Al₃Ba/a-HfO₂ by ML-r2SCAN (remark: a learned potential made the glass) -> unrelaxed work of separation 1.75 J/m²
AlSb/a-HfO₂, with 4.5 O/nm² at the interface by ML-r2SCAN (remark: a learned potential made the glass) -> unrelaxed work of separation 3.04 J/m²
largely disordered AgPb on amorphous SiO2 by ML-r2SCAN (remark: a learned potential made the glass) -> unrelaxed work of separation 0.07 J/m²
Pt₃Ru/a-HfO₂ by ML-r2SCAN (remark: a learned potential made the glass) -> unrelaxed work of separation 1.64 J/m²
HfRe/a-SiO₂ by ML-r2SCAN (remark: a learned potential made the glass) -> unrelaxed work of separation 2.88 J/m²
crystalline Nb₃YN₄/a-HfO₂ by ML-r2SCAN (remark: a learned potential made the glass) -> unrelaxed work of separation 2.20 J/m²
Ti₃Sb/a-HfSiO₄, with 7 O/nm² at the interface by ML-r2SCAN (remark: a learned potential made the glass) -> unrelaxed work of separation 1.95 J/m²
LaNi/a-ZrO₂ by ML-r2SCAN (remark: a learned potential made the glass) -> unrelaxed work of separation 3.38 J/m²
Nb₃Al/a-Al₂O₃ by ML-r2SCAN (remark: a learned potential made the glass) -> unrelaxed work of separation 2.00 J/m²
ZrNi/a-Al₂O₃ by ML-r2SCAN (remark: a learned potential made the glass) -> unrelaxed work of separation 2.97 J/m²
Ru₃Pt/a-Al₂O₃, with 7 O/nm² at the interface by ML-r2SCAN (remark: a learned potential made the glass) -> unrelaxed work of separation 1.52 J/m²
crystalline Ni₃Ti/a-Al₂O₃, with 7 O/nm² at the interface by ML-r2SCAN (remark: a learned potential made the glass) -> unrelaxed work of separation 3.08 J/m²
Sn₃Re/a-Al₂O₃ by ML-r2SCAN (remark: a learned potential made the glass) -> unrelaxed work of separation 0.36 J/m²
CaSc/a-HfO₂, with 2 O/nm² at the interface by ML-r2SCAN (remark: a learned potential made the glass) -> unrelaxed work of separation 3.61 J/m²
AlNi/a-Al₂O₃, with 4.5 O/nm² at the interface by ML-r2SCAN (remark: a learned potential made the glass) -> unrelaxed work of separation 3.01 J/m²
AuRe/a-HfO₂ by ML-r2SCAN (remark: a learned potential made the glass) -> unrelaxed work of separation 0.63 J/m²